Estimates from a network trained on simulations for materials that may not exist:

According to ML-r²SCAN+U, SrCaMn₂O₆ (Pmc2₁, orthorhombic) has an electron effective mass m* of 0.49 m₀.
According to ML-r²SCAN, InAlSe₃S₂ (Cc, monoclinic) has an electron effective mass m* of 0.67 m₀.
According to ML-r²SCAN, Rb₃LiPu₂Sc₂O₉ (P1, triclinic) has an electron effective mass m* of 18.8 m₀.
At the ML-r²SCAN+U level, CaNiAl₄O₈ (R3m, rhombohedral) shows an electron effective mass m* of 1.65 m₀.
At the ML-r²SCAN+U level, ZnV₃O₇ (P-1, triclinic) shows an electron effective mass m* of 6.1 m₀.
At the ML-r²SCAN level, LaZnAsO (P63mc) shows an electron effective mass m* of 0.40 m₀.
According to ML-r²SCAN+rVV10, HfH₂C₃N₄O₁₆ (P2₁/c, monoclinic) has an electron effective mass m* of 10.0 m₀.
According to ML-r²SCAN+U, Na2MgMnAl2(PO4)2(OH)2F4 (P-1) has an electron effective mass m* of 0.51 m₀.
At the ML-r²SCAN+rVV10 level, B₆H₁₁Cl₃O₂ (P2₁, monoclinic) shows an electron effective mass m* of 4.1 m₀.
At the ML-r²SCAN level, Ra2InO3Cl (P4/nmm) shows an electron effective mass m* of 0.33 m₀.
At the ML-r²SCAN+rVV10 level, YSnAuSe3 (Imm2) shows an electron effective mass m* of 0.29 m₀.
According to ML-r²SCAN+rVV10, Rb₃Th₃CuAu₂S₉ (Cmc2₁, orthorhombic) has an electron effective mass m* of 1.30 m₀.
At the ML-HSE06 with spin-orbit coupling where it matters, over all directions level, SrSi4O9 (P-6c2) shows an electron effective mass m* of 0.54 m₀.
At the ML-r²SCAN level, Mg₃Te₂Se (Cc, monoclinic) shows an electron effective mass m* of 0.214 m₀.
According to ML-r²SCAN+U, Sr4CoRe2O12 (Amm2) has an electron effective mass m* of 1.79 m₀.
According to ML-r²SCAN+U+rVV10, TlAgBeBr₄ (I-4, tetragonal) has an electron effective mass m* of 0.99 m₀.
According to ML-r²SCAN, Ba₂AlHAs₄O₁₄ (P-1, triclinic) has an electron effective mass m* of 0.50 m₀.
At the ML-r²SCAN+rVV10 level, Cs6Al6SbS21 (P-1) shows an electron effective mass m* of 12.2 m₀.
At the ML-r²SCAN+rVV10 level, SiSn₁₂Ge₂Ir₂O₂₃ (C2/m, monoclinic) shows an electron effective mass m* of 0.80 m₀.
According to ML-r²SCAN+rVV10, CsPbClBr₂ (Cm, monoclinic) has an electron effective mass m* of 0.35 m₀.
According to ML-r²SCAN+rVV10, Cs₄CdP₂S₈ (P-1, triclinic) has an electron effective mass m* of 1.91 m₀.
At the ML-r²SCAN+rVV10 level, Tl₃InBr₄ (I4/mmm, tetragonal) shows an electron effective mass m* of 0.31 m₀.
At the ML-r²SCAN level, NaBiSO2F6 (P3) shows an electron effective mass m* of 2.01 m₀.
At the ML-r²SCAN level, KSnBO₃ (P2₁3, cubic) shows an electron effective mass m* of 1.65 m₀.
According to ML-r²SCAN+U, BiPtSbO6 (P-31c) has an electron effective mass m* of 0.91 m₀.
At the ML-r²SCAN+U level, Cd₂Fe(VO₄)₂ (P-1, triclinic) shows an electron effective mass m* of 4.3 m₀.
According to ML-r²SCAN+rVV10, Mg₂Ga₂PN₅ (P2₁, monoclinic) has an electron effective mass m* of 0.32 m₀.
According to ML-r²SCAN+rVV10, Nb₃Sn₂H₆C₇ClO₁₆ (Cmcm, orthorhombic) has an electron effective mass m* of 4.4 m₀.
According to ML-r²SCAN+rVV10, KAl2CrAs2Se4S6 (P63mc) has an electron effective mass m* of 2.20 m₀.
At the ML-r²SCAN+rVV10 level, FeGe₄Te₁₀H₁₄Pb₂O₁₀ (P-1, triclinic) shows an electron effective mass m* of 0.79 m₀.
According to ML-r²SCAN, MgLa2H8 (Immm) has an electron effective mass m* of 0.90 m₀.
At the ML-r²SCAN+U level, Cs3V(PO4)2 (P-3m1) shows an electron effective mass m* of 4.8 m₀.